Neural-network predictions for real and hypothetical materials:

Co2MnNi12Ru14 (P3m1) by ML-r2SCAN meta-GGA → energy by which FM order is favored over the best competing order -17 meV per magnetic atom
Co2Cr4O3 (P-1) by ML-r2SCAN meta-GGA → energy by which FM order is favored over the best competing order -218 meV per magnetic atom
NaFeSb (P4/nmm) by ML-DFT (PBEsol) → energy by which FM order is favored over the best competing order -34 meV per magnetic atom
C24H28Co2 (P-1) by ML-r2SCAN+rVV10 → energy by which FM order is favored over the best competing order -6 meV per magnetic atom